Estimated by a model fitted to DFT

With ML-estimated r2SCAN+rVV10, we obtain for Rb2PbCl6(111) (Fm-3m) on an AlNbO4(001) (C2/m) substrate a work of separation of 0.26 J m⁻².
With ML-estimated r2SCAN+rVV10, we obtain for the Ga(010)/NaCl(001) interface (remark: this method failed a lab check: a work of adhesion's change between two substrates) a work of separation of 0.28 J m⁻².
With ML-estimated r2SCAN+rVV10, we obtain for Nb2GaC(0001) (P6_3/mmc) on a Ge(111) (Fd-3m) substrate (remark: this method failed a lab check: work of separation) a work of separation of 3.37 J m⁻².
Calculations on PtSb(10-11) (P6_3/mmc) on a SbI3(10-11) (R-3) substrate with ML-estimated r2SCAN+rVV10 (remark: this method failed a lab check: work of separation) yield a work of separation of 0.88 J m⁻².
Calculations on F-43m AlP(110) on Pa-3 SrN2O6(110) with ML-estimated r2SCAN+rVV10 yield a work of separation of 0.58 J m⁻².
Calculations on MgB2(10-11) (P6/mmm) on a Ni3P(100) (I-4) substrate with ML-estimated r2SCAN+rVV10 yield a work of separation of 3 J m⁻².
Calculations on Ir(110) (Fm-3m) on a NbO(100) (Pm-3m) substrate with ML-estimated r2SCAN+rVV10 yield a work of separation of 5.3 J m⁻².
Calculations on LaRh2(110) (Fd-3m) on a HfMo2(110) (Fd-3m) substrate with ML-estimated r2SCAN+rVV10 yield a work of separation of 5.13 J m⁻².
With ML-estimated r2SCAN+rVV10, we obtain for Bi2Se3(0001) (R-3m) on a Li3P(0001) (P6_3/mmc) substrate a work of separation of 0.44 J m⁻².
Calculations on ZrTe3(10-1) (P2_1/m) on a Th3N4(01-15) (R-3m) substrate with ML-estimated r2SCAN+rVV10 (remark: this method failed a lab check: work of separation) yield a work of separation of 1.19 J m⁻².
With ML-estimated r2SCAN+rVV10, we obtain for Pm-3m ZrRh3(110) on Pnma SrY2O4(001) (remark: this method failed a lab check: work of separation) a work of separation of 1.63 J m⁻².
With ML-estimated r2SCAN+rVV10, we obtain for Na(100) (Im-3m) on a KLaTe2(10-14) (R-3m) substrate (remark: this method failed a lab check: work of separation) a work of separation of 0.35 J m⁻².
With ML-estimated r2SCAN+rVV10, we obtain for KLaO2(0001) (R-3m) on a Sc2S3(001) (Fddd) substrate a work of separation of 0.29 J m⁻².
With ML-estimated r2SCAN+rVV10, we obtain for PtCoO2(0001) (R-3m) on a PrMg(111) (Pm-3m) substrate a work of separation of 5.32 J m⁻².
Calculations on Ta2GaC(0001) (P6_3/mmc) on a VRh3(100) (Pm-3m) substrate with ML-estimated r2SCAN+rVV10 yield a work of separation of 6.07 J m⁻².
Calculations on Cmc21 Gd3GaO6(110) on Fm-3m LiCl(100) with ML-estimated r2SCAN+rVV10 yield a work of separation of 0.74 J m⁻².
Calculations on WO3(001) (P4/nmm) on a CaO2(001) (I4/mmm) substrate with ML-estimated r2SCAN+rVV10 yield a work of separation of 0.35 J m⁻².
Calculations on LaMg(110) (Pm-3m) on a La2TiO5(001) (Pnma) substrate with ML-estimated r2SCAN+rVV10 (remark: this method failed a lab check: work of separation) yield a work of separation of 1.92 J m⁻².
With ML-estimated r2SCAN+rVV10, we obtain for Pt3Sn(111) on Sb2O3(100) (valentinite structure) (remark: this method failed a lab check: a work of adhesion's change between two substrates) a work of separation of 0.74 J m⁻².
Calculations on LaRh(010) (Cmcm) on a MnPt(001) (P4/mmm) substrate with ML-estimated r2SCAN+rVV10 yield a work of separation of 3.03 J m⁻².
Calculations on the Na(110)/ZnTiO3(0001) interface with ML-estimated r2SCAN+rVV10 (remark: this method failed a lab check: a work of adhesion's change between two substrates) yield a work of separation of 1.2 J m⁻².
With ML-estimated r2SCAN+rVV10, we obtain for Hf5Si3(0001) (P6_3/mcm) on a SrMg2Sb2(0001) (P-3m1) substrate (remark: this method failed a lab check: work of separation) a work of separation of 2.45 J m⁻².
Calculations on TiRu(100) (Pm-3m) on a W(111) (Im-3m) substrate with ML-estimated r2SCAN+rVV10 yield a work of separation of 5.15 J m⁻².
With ML-estimated r2SCAN+rVV10, we obtain for HfRu(100) (Pm-3m) on a Ti3AlC(100) (Pm-3m) substrate a work of separation of 4.41 J m⁻².
Calculations on AuSn4(010) (Ccce) on a Ta2Se3(10-1) (P2_1/m) substrate with ML-estimated r2SCAN+rVV10 yield a work of separation of 0.45 J m⁻².
With ML-estimated r2SCAN+rVV10, we obtain for TiW(100) (Fd-3m) [bcc (100)] on a Ta2Si(211) (I4/mcm) substrate a work of separation of 4.24 J m⁻².
With ML-estimated r2SCAN+rVV10, we obtain for VB2(10-11) (P6/mmm) on a Na2Se(111) (Fm-3m) substrate (remark: this method failed a lab check: work of separation) a work of separation of 0.59 J m⁻².
With ML-estimated r2SCAN+rVV10, we obtain for Zr2Se(010) (Pnnm) on an AuZn(100) (Pm-3m) substrate a work of separation of 2.69 J m⁻².
Calculations on CuS(0001) (P6_3/mmc) on a NdTe(100) (Fm-3m) substrate with ML-estimated r2SCAN+rVV10 yield a work of separation of 1.84 J m⁻².
With ML-estimated r2SCAN+rVV10, we obtain for ScAl3(111) (Pm-3m) on a Ta2Ni(110) (I4/mcm) substrate a work of separation of 4.51 J m⁻².
With ML-estimated r2SCAN+rVV10, we obtain for the Pb(001)/SnO2-ended BaSnO3(001) interface (remark: this method failed a lab check: a work of adhesion's change between two substrates) a work of separation of 0.98 J m⁻².
With ML-estimated r2SCAN+rVV10, we obtain for I-4 Ni3P(110) on R-3m B6As(10-11) (remark: this method failed a lab check: work of separation) a work of separation of 1.99 J m⁻².